Estimates for ideal, clean interfaces

Compound, Theory, Remark, W_sep [J m⁻²]
Pm3̄n Nb₃Te(100)/P2₁/c La₂Si₂O₇(011), estimated r2SCAN+rVV10, this method failed a lab check: work of separation, 1.45
P6/mmm HfB₂(101̄1)/Fm3̄m PbTe(100), estimated r2SCAN+rVV10, this method failed a lab check: work of separation, 1.53
Li(110)–anatase-type TiO₂(101) interface, estimated r2SCAN+rVV10, this method failed a lab check: a work of adhesion's change between two substrates, 2.12
Ca(001)–BaO-terminated BaZrO₃(001) interface, estimated r2SCAN+rVV10, this method failed a lab check: a work of adhesion's change between two substrates, 0.6
Cmcm NiB(111)/Pnma SrNbO₃(010), estimated r2SCAN+rVV10, -, 2
I4/m Ti₅Se₄(100)/I4/mmm WSi₂(001), estimated r2SCAN+rVV10, -, 1.16
Cmcm InVO₄(010)/Cmcm BaPdS₂(010), estimated r2SCAN+rVV10, -, 1.1
Cmce CoGe₂(110)/Pmmn Cu₃Sn(100), estimated r2SCAN+rVV10, -, 2.31
P4/mmm NbIr(110)/I4/mmm TiGa₃(101), estimated r2SCAN+rVV10, -, 3.91
Fm3̄m ErSb(100)/P6₃/mmc Co(101̄1), estimated r2SCAN+rVV10, -, 2.38
Zn(0001)–Al-terminated V₂AlC(0001) interface, estimated r2SCAN+rVV10, "this method has passed no lab check, and failed one on pairs that react", 1.7
Pca2₁ HfO₂(100)/Fm3̄m K₂PtCl₆(100), estimated r2SCAN+rVV10, -, 0.33
CuZn(110)–Mo-terminated Mo₃Si(110) interface, estimated r2SCAN+rVV10, "this method has passed no lab check, and failed one on pairs that react", 4.1
TiN(001) on Y-ended YB2(11−21) (aluminium diboride structure), estimated r2SCAN+rVV10, "this method has passed no lab check, and failed one on pairs that react", 1.24
P6₃/mmc V₂GaC(0001)/Pm3̄m ThRh₃(111), estimated r2SCAN+rVV10, -, 5.07
Sn(100)–NaCl(110) interface, estimated r2SCAN+rVV10, this method failed a lab check: a work of adhesion's change between two substrates, 0.3
Pm3̄m Ti₃InN(100)/Pm3̄m BaSnO₃(100), estimated r2SCAN+rVV10, this method failed a lab check: work of separation, 3.95
Pca2₁ CoAsS(010)/P4̄m2 InGaP₂(112) [zincblende (110)], estimated r2SCAN+rVV10, -, 0.96
P6₃/mmc Lu(0001)/Pnma IrSi(101), estimated r2SCAN+rVV10, -, 4.09
Pnma IrGe(001)/Fd3̄m Ge(100), estimated r2SCAN+rVV10, this method failed a lab check: work of separation, 2.16
F4̄3m ZnS(110)/Fm3̄m CsF(100), estimated r2SCAN+rVV10, -, 0.23
R-3m PdCoO2(0001) on Fm-3m SrCl2(110), estimated r2SCAN+rVV10, this method failed a lab check: work of separation, 1.22
F4̄3m NiMnSb(110)/P4/nmm AgLaOS(102), estimated r2SCAN+rVV10, this method failed a lab check: work of separation, 1.51
Pm3̄m ZrIr₃(100)/P4̄2₁c Pd₄Se(001), estimated r2SCAN+rVV10, -, 4.46